Calculated results with some random noise added

diamond cubic Si, nearest-neighbour pair of a vacancy left by a missing Si atom and a single Sb atom replacing Si by approximate HSE06 => distance of the +1/0 level below the conduction band 1.06 eV
alpha-Al2O3 in R-3c, C substituting for O paired with La on the Al site by approximate HSE06 (remark: C_O–La_Al(-2) has rearranged away from the named sites) => distance of the -1/-2 level below the conduction band 2.52 eV
rhombohedral LaAlO3 in R-3c, N on O's site by approximate HSE06 => E_C − ε(0/-1) 3.51 eV